ML-r²SCAN predicts that CaLu5O8 (I4/mmm) has an intrinsic resistivity at 300 K of 39.5 μΩ·cm.

ML-r²SCAN predicts that trigonal Al15Ge16WO48(11-22) surface (P312, no. 149) has an E_vac − E_VBM of 4.76 eV.

ML-r2SCAN with HSE06 band edges gives Hf5Si3/SiGe(100) (remark: this method failed a lab check) a barrier height Φ_Bn of 0.54 eV.

ML-r2SCAN with HSE06 band edges gives Ni on Na's site in Na2GaAlO4 (I-4) (remark: further charges may be stable) a trap level E_t − E_v (-/0) of 5.05 eV.

ML-r²SCAN gives rhombohedral CaMg15Si8 (R3m, no. 160) a bulk modulus K of 55 GPa.

ML-r²SCAN predicts that tetragonal CsRaHoTeO6 (P4/nmm, no. 129) has a ΔE_f of -2.46 eV per atom.

ML-r²SCAN gives Ba2ZrO3 (Immm) an ω_p of 1.44 eV.

ML-r2SCAN+rVV10 gives hexagonal SrAl2O4(10-10) surface (P63, no. 173) an E_surf of 1.70 J m-2.

ML-r²SCAN gives orthorhombic Sc3CoIn3Ge2 (Imma, no. 74) a G of 53 GPa.

ML-HSE06 gives triclinic SrCa7Sb8S16F8 (P1, no. 1) a predicted electronic band gap of 1.53 eV.

ML-r²SCAN gives orthorhombic CaZn2O3 (Cmmm, no. 65) a bulk modulus K of 143 GPa.

ML-r2SCAN+rVV10 predicts that KRb2Na2LiTh3Te9 (P-1) (at 300 K) has a monoisotopic lattice thermal conductivity of 0.71 W/(m·K).